# Values estimated by a neural network

Calculations on the junction between Ga₀.₆₂₅Al₀.₃₇₅As and Zn₀.₇₅Mg₀.₂₅S₀.₅Se₀.₃₁₂₅Te₀.₁₈₇₅ grown on GaAs(001) with ML-HSE06+SOC (remark: this method failed a lab check) yield a hole barrier from the first layer into the second of 0.76 eV.

Calculations on the junction between Cd₀.₄₃₇₅Hg₀.₅₆₂₅Se and MgTe₀.₅₆₂₅S₀.₄₃₇₅ grown on GaAs(110) with ML-HSE06+SOC (remark: this method failed a lab check) yield a hole barrier from the first layer into the second of 0.30 eV.

With ML-HSE06+SOC, we obtain for the junction between Zn₀.₇₅Cd₀.₂₅Se₀.₆₈₇₅Te₀.₃₁₂₅ and In₀.₆₂₅Ga₀.₃₇₅As₀.₆₈₇₅Sb₀.₃₁₂₅ grown on InP(001) (remark: this method failed a lab check) a hole barrier from the first layer into the second of -0.87 eV.

Calculations on the junction between Hg₀.₂₅Zn₀.₇₅S₀.₁₂₅Te₀.₈₇₅ and Zn₀.₇₅Cd₀.₂₅Se₀.₂₅Te₀.₇₅ grown on InP(001) with ML-HSE06+SOC (remark: this method failed a lab check) yield a hole barrier from the first layer into the second of 0.21 eV.

Calculations on the junction between In₀.₁₈₇₅Ga₀.₈₁₂₅P₀.₅Sb₀.₅ and Zn₀.₈₇₅Hg₀.₁₂₅S grown on GaP₀.₉₃₇₅Sb₀.₀₆₂₅(110) with ML-HSE06+SOC (remark: this method failed a lab check) yield a hole barrier from the first layer into the second of 2.04 eV.

With ML-HSE06+SOC, we obtain for the junction between In₀.₂₅Ga₀.₇₅P₀.₁₈₇₅Sb₀.₈₁₂₅ and AlSb grown on GaSb(001) (remark: this method failed a lab check) a hole barrier from the first layer into the second of 0.35 eV.

With ML-HSE06+SOC, we obtain for the junction between Ge₀.₉₀₆₂₅Si₀.₀₉₃₇₅ and GaP₀.₁₈₇₅As₀.₈₁₂₅ grown on GaAs(001) (remark: this method failed a lab check) a hole barrier from the first layer into the second of 0.56 eV.

With ML-HSE06+SOC, we obtain for AlP0.8125Sb0.1875/ZnS0.6875Te0.3125 on InP(001) (remark: this method failed a lab check) a hole barrier from the first layer into the second of 0.18 eV.

With ML-HSE06+SOC, we obtain for the junction between Sn₀.₁₂₅Ge₀.₈₇₅ and Si₀.₀₆₂₅Ge₀.₈₇₅Sn₀.₀₆₂₅ grown on GaAs(001) (remark: this method failed a lab check) a hole barrier from the first layer into the second of 0.16 eV.

Calculations on the junction between Al₀.₃₇₅Ga₀.₆₂₅As₀.₀₆₂₅Sb₀.₉₃₇₅ and In₀.₃₁₂₅Ga₀.₆₈₇₅As₀.₃₁₂₅Sb₀.₆₈₇₅ grown on InAs₀.₆₈₇₅P₀.₃₁₂₅(001) with ML-HSE06+SOC (remark: this method failed a lab check) yield a hole barrier from the first layer into the second of -0.07 eV.

Calculations on the junction between Al₀.₄₃₇₅In₀.₅₆₂₅P and Ga₀.₀₆₂₅Al₀.₉₃₇₅P grown on Al₀.₆₈₇₅Ga₀.₃₁₂₅P(001) with ML-HSE06+SOC (remark: this method failed a lab check) yield a hole barrier from the first layer into the second of 0.50 eV.

Calculations on the junction between In₀.₁₈₇₅Ga₀.₈₁₂₅As₀.₆₈₇₅Sb₀.₃₁₂₅ and Al₀.₇₅In₀.₂₅P grown on GaAs(001) with ML-HSE06+SOC (remark: this method failed a lab check) yield a hole barrier from the first layer into the second of 1.39 eV.

Calculations on the junction between In₀.₆₂₅Ga₀.₃₇₅As₀.₉₃₇₅P₀.₀₆₂₅ and Al₀.₆₈₇₅Ga₀.₃₁₂₅As₀.₂₅Sb₀.₇₅ grown on InP(001) with ML-HSE06+SOC (remark: this method failed a lab check) yield a hole barrier from the first layer into the second of -0.38 eV.

With ML-HSE06+SOC, we obtain for Si0.8125Ge0.1875/Si on Si0.71875Ge0.28125(001) (remark: this method failed a lab check) a hole barrier from the first layer into the second of 0.09 eV.

Calculations on the junction between GaN and In₀.₀₆₂₅Al₀.₈₇₅Ga₀.₀₆₂₅N grown on In₀.₁₂₅Ga₀.₈₇₅N(0001) with ML-HSE06+SOC (remark: this method failed a lab check) yield a hole barrier from the first layer into the second of 0.43 eV.

With ML-HSE06+SOC, we obtain for Si0.125Ge0.875/Ge0.96875Sn0.03125 on Ge(110) (remark: this method failed a lab check) a hole barrier from the first layer into the second of -0.16 eV.

With ML-HSE06+SOC, we obtain for the junction between Al₀.₅₆₂₅Ga₀.₄₃₇₅As₀.₆₂₅Sb₀.₃₇₅ and AlP₀.₈₁₂₅As₀.₁₈₇₅ grown on InAs(001) (remark: this method failed a lab check) a hole barrier from the first layer into the second of 0.55 eV.

With ML-HSE06+SOC, we obtain for the junction between Al₀.₅Ga₀.₅As₀.₀₆₂₅P₀.₉₃₇₅ and In₀.₁₈₇₅Al₀.₂₅Ga₀.₅₆₂₅As grown on In₀.₂₅Ga₀.₇₅As(001) (remark: this method failed a lab check) a hole barrier from the first layer into the second of -0.31 eV.

With ML-HSE06+SOC, we obtain for Ge0.875Sn0.125/Al0.1875Ga0.8125As0.625P0.375 on Al0.5Ga0.5P(001) (remark: this method failed a lab check) a hole barrier from the first layer into the second of 1.23 eV.

Calculations on the junction between In₀.₅Al₀.₁₂₅Ga₀.₃₇₅Sb and Mg₀.₈₇₅Cd₀.₁₂₅Te grown on In₀.₈₁₂₅Ga₀.₁₈₇₅Sb(001) with ML-HSE06+SOC (remark: this method failed a lab check) yield a hole barrier from the first layer into the second of 1.35 eV.

Calculations on In0.8125Ga0.1875As/In0.25Al0.625Ga0.125As0.375Sb0.625 on InP0.375Sb0.625(001) with ML-HSE06+SOC (remark: this method failed a lab check) yield a hole barrier from the first layer into the second of -0.06 eV.

With ML-HSE06+SOC, we obtain for GaAs0.8125P0.1875/In0.0625Al0.3125Ga0.625As on GaAs(001) (remark: this method failed a lab check) a hole barrier from the first layer into the second of 0.09 eV.

With ML-HSE06+SOC, we obtain for the junction between GaAs and Ge₀.₂₈₁₂₅Si₀.₇₁₈₇₅ grown on InP(110) (remark: this method failed a lab check) a hole barrier from the first layer into the second of -0.08 eV.

Calculations on the junction between Hg₀.₀₆₂₅Cd₀.₃₇₅Mg₀.₅₆₂₅S and Cd₀.₄₃₇₅Hg₀.₅₆₂₅S₀.₈₇₅Se₀.₁₂₅ grown on Cd₀.₄₃₇₅Mg₀.₅₆₂₅S(001) with ML-HSE06+SOC (remark: this method failed a lab check) yield a hole barrier from the first layer into the second of -0.89 eV.

Calculations on the junction between In₀.₁₂₅Al₀.₆₈₇₅Ga₀.₁₈₇₅P₀.₆₂₅Sb₀.₃₇₅ and InP grown on GaAs(001) with ML-HSE06+SOC (remark: this method failed a lab check) yield a hole barrier from the first layer into the second of 0.40 eV.

With ML-HSE06+SOC, we obtain for the junction between Ga₀.₄₃₇₅Al₀.₅₆₂₅P and In₀.₆₂₅Al₀.₃₇₅As₀.₈₁₂₅Sb₀.₁₈₇₅ grown on AlAs₀.₂₅Sb₀.₇₅(001) (remark: this method failed a lab check) a hole barrier from the first layer into the second of -0.21 eV.

With ML-HSE06+SOC, we obtain for In0.6875Al0.3125P/In0.625Ga0.375As0.25P0.75 on GaAs(001) (remark: this method failed a lab check) a hole barrier from the first layer into the second of -0.32 eV.

With ML-HSE06+SOC, we obtain for the junction between InAs and Ga₀.₆₈₇₅In₀.₃₁₂₅P grown on InP(001) (remark: this method failed a lab check) a hole barrier from the first layer into the second of 0.31 eV.

Calculations on the junction between Ga₀.₈₇₅Al₀.₁₂₅As and GaAs grown on MgS₀.₅Se₀.₅(001) with ML-HSE06+SOC (remark: this method failed a lab check) yield a hole barrier from the first layer into the second of -0.07 eV.

Calculations on GaN/Mg0.125Zn0.875O on In0.3125Al0.6875N(0001) with ML-HSE06+SOC (remark: this method failed a lab check) yield a hole barrier from the first layer into the second of 0.10 eV.

With ML-HSE06+SOC, we obtain for the junction between Zn₀.₃₇₅Hg₀.₆₂₅Te and Cd₀.₈₁₂₅Zn₀.₁₈₇₅Te grown on CdTe(001) (remark: this method failed a lab check) a hole barrier from the first layer into the second of 0.35 eV.

With ML-HSE06+SOC, we obtain for the junction between InP₀.₅As₀.₅ and Al₀.₃₁₂₅Ga₀.₆₈₇₅As₀.₉₃₇₅Sb₀.₀₆₂₅ grown on InP(001) (remark: this method failed a lab check) a hole barrier from the first layer into the second of -0.19 eV.